These calculated values have been blurred a little, so none is exact

wurtzite AlN, vacancy on the aluminum site beside calcium substituting for aluminum; approximate HSE06 (remark: the host may rearrange around Ca_Al–v_Al(0); the host may rearrange around Ca_Al–v_Al(-1); Ca_Al–v_Al can rearrange into a lower defect); transition level above valence band (0/-1) 2.54 eV
hafnon, HfSiO4, 1NN complex of Y substituting for Hf with Al at a site normally held by Si; approximate HSE06; ε(-1/-2) above the valence band maximum 2.16 eV
4H-SiC in P63mc, Ge-on-Si substitution with the C interstitial as its nearest neighbour; approximate HSE06; location of ε(+1/0) above the valence band edge 1.19 eV
monoclinic HfO2 in P21/c, N on the O site paired with Si substituting for Hf; approximate HSE06; +3/+2 level, VBM-referenced 1.99 eV
diamond cubic Si in Fd-3m, As_Si-C_i complex; approximate HSE06; position of the 0/-1 level above the VBM 0.82 eV
monoclinic ZrO2 in P21/c, Si_Zr substitutional defect directly beside a single Cl atom replacing O; approximate HSE06; energy of the +1/-1 transition above the valence band top 4.95 eV
litharge-type SnO, In at a Sn site beside In replacing a Sn atom; approximate HSE06; transition level above valence band (0/-1) 0.3 eV
wurtzite GaN in P63mc, C replacing a Ga atom paired with F on the N site; approximate HSE06 (remark: the host may rearrange around C_Ga–F_N(-1); at or just beyond a band edge in HSE06); transition level above valence band (0/-1) 3 eV
θ-Al2O3, F on O's site next to Hf on Al's site; approximate HSE06; ε(0/-1) above the valence band maximum 5.59 eV
α-quartz SiO2, complex of P on the Si sublattice and substitutional P on the Si site at nearest-neighbour separation; approximate HSE06 (remark: the host may rearrange around P_Si–P_Si(0); the host may rearrange around P_Si–P_Si(-2)); 0/-2 level relative to the VBM 7.13 eV
β-Si3N4 in P63/m, O interstitial beside Mg replacing a Si atom; approximate HSE06 (remark: Mg_Si–O_i(+1) can rearrange into a lower defect; Mg_Si–O_i(0) can rearrange into a lower defect; Mg_Si–O_i can rearrange into a lower defect); +1/0 level, VBM-referenced 0.05 eV
rhombohedral perovskite LaAlO3, O vacancy beside substitutional N on the O sublattice; approximate HSE06; 0/-1 level, VBM-referenced 4.18 eV
zinc-blende GaP, nearest-neighbor pair of magnesium in place of one gallium atom and substitutional magnesium on the gallium sublattice; approximate HSE06; (-1/-2) level measured from the valence band maximum -0.04 eV
wurtzite BeO, lithium on the beryllium site; approximate HSE06; +1/0 level, VBM-referenced 0.05 eV
HfZrO4 in Pc, single Si atom replacing Hf adjacent to N substituting for O, an ordered alloy; approximate HSE06; (+3/+2) level measured from the valence band maximum 2.52 eV
zinc-blende SiGe, interstitial H, an ordered alloy; approximate HSE06; transition level above valence band (+1/-1) -0.03 eV
β-Ga2O3, carbon at an oxygen site; approximate HSE06; +4/0 charge-state transition energy above the VBM 2.43 eV
cubic Sc2O3 in Ia-3, F on O's site; approximate HSE06; ε(+1/0) above the valence band maximum 5.54 eV
ZB GaAs, As_Ga-Si_Ga complex; approximate HSE06; position of the +3/+2 level above the VBM 0.23 eV
crystalline InGaZnO4, with Ga and Zn ordered in rows, complex of fluorine on the oxygen site and tungsten at an indium site; approximate HSE06 (remark: F_O–W_In(+4) may not be converged); thermodynamic +4/+3 level above the valence band 1.66 eV
bulk 2H-MoS2, rhenium on the molybdenum site paired with a hydrogen atom at an interstitial site; approximate HSE06; energy of the +2/0 transition above the valence band top 0.49 eV
zinc-blende ZnS, nearest-neighbour pair of Al on the Zn sublattice and the Al_Zn substitutional defect; approximate HSE06; +2/0 ionization level above the VBM 3.05 eV
cubic BN, first-neighbour pair formed by the V_N defect and substitutional Be on the B site; approximate HSE06; 0/-1 ionization level above the VBM 5 eV
wurtzite ZnO, nearest-neighbour configuration of the Zn monovacancy and Na substituting for Zn; approximate HSE06; position of the -2/-3 level above the VBM 1.55 eV